Learned estimates of DFT results for possibly hypothetical materials (not first-principles results)

ordered Mg0.25Hg0.5Cd0.25Se (space group I-42m), (102) surface plane, from the bulk band edges / ML-r2SCAN+rVV10 / ionization potential: 5.92 eV
Ac2 Ir1 O5 (space group I4/m), (121) surface plane, from the bulk band edges / ML-r2SCAN meta-GGA / ionization potential: 4.56 eV
B1 Mg1 S2 (space group I-42d), (110) surface plane, from the bulk band edges / ML-r2SCAN meta-GGA / ionization potential: 4.98 eV
Cu1 Pb1 S1 Te1 (space group P2_1/c), (001) surface plane, from the bulk band edges / ML-r2SCAN meta-GGA / ionization potential: 4.58 eV
Fe1 Sb1 Te1 (space group P2_1/c), (010) surface plane, from the bulk band edges / ML-r2SCAN meta-GGA / ionization potential: 4.86 eV
Bi3PSe3 (space group P21/m), (10-1) surface, from the bulk band edges / ML-r2SCAN meta-GGA / ionization potential: 4.95 eV
Cs1 H2 K1 Pd1 (space group I4mm), (101) surface plane, from the bulk band edges / ML-HSE06 hybrid DFT / ionization potential: 2.66 eV
FeAsO4 (ferric arsenate) (space group Pnma), (001) surface plane, from the bulk band edges / ML-HSE06 hybrid DFT / ionization potential: 9.16 eV
Cl2 P3 Zn1 (space group P2), (011) surface plane, from the bulk band edges / ML-HSE06 hybrid DFT / ionization potential: 6.57 eV
Zn3Al2S6 (space group Cm), (112) surface, from the bulk band edges / ML-HSE06 hybrid DFT / ionization potential: 6.86 eV
RuS2 (ruthenium disulfide) (space group Pnnm), (110) surface plane, from the bulk band edges / ML-r2SCAN meta-GGA / ionization potential: 5.44 eV
CaBiO(VO4) (space group P-1), (001) surface, from the bulk band edges / ML-r2SCAN meta-GGA / ionization potential: 6.69 eV
Sc2Si2O7 (scandium disilicate) (space group P-1), (001) surface plane, from the bulk band edges / ML-HSE06 hybrid DFT / ionization potential: 8.54 eV
Li3 Nb4 O12 (space group P1), (001) surface plane, from the bulk band edges / ML-r2SCAN meta-GGA / ionization potential: 7.34 eV
Cl1 Nd1 O4 S1 (space group P2_1/c), (11-2) surface plane, from the bulk band edges / ML-r2SCAN meta-GGA (remark: 4f levels left out) / ionization potential: 8.20 eV
Co1 Mg1 O3 (space group Fddd), (011) surface plane, from the bulk band edges / ML-r2SCAN+U / ionization potential: 6.83 eV
Ba1 Cu1 O7 V2 (space group Pnma), (100) surface plane, from the bulk band edges / ML-HSE06 hybrid DFT / ionization potential: 7.60 eV
Gd3 O18 Ru1 Sr6 V2 (space group Pmc2_1), (110) surface plane, from the bulk band edges / ML-r2SCAN meta-GGA / ionization potential: 4.56 eV
Cd1 K4 O12 Pu3 (space group Pnma), (201) surface plane, from the bulk band edges / ML-r2SCAN+U / ionization potential: 5.01 eV
Gd2 O1 S2 (space group Pnma), (210) surface plane, from the bulk band edges / ML-HSE06 hybrid DFT / ionization potential: 6.13 eV
Ge1 K5 P3 (space group Pnma), (010) surface plane, from the bulk band edges / ML-HSE06 hybrid DFT / ionization potential: 2.59 eV
BeSe (beryllium selenide) (space group F-43m), (100) surface plane, from the bulk band edges / ML-HSE06 hybrid DFT / ionization potential: 6.12 eV
Al10 Ba3 Ge1 O20 (space group C2/m), (110) surface plane, from the bulk band edges / ML-HSE06 hybrid DFT / ionization potential: 7.11 eV
ZnTe (zinc telluride) (space group P4_2/mnm), (110) surface plane, from the bulk band edges / ML-r2SCAN+rVV10 / ionization potential: 5.41 eV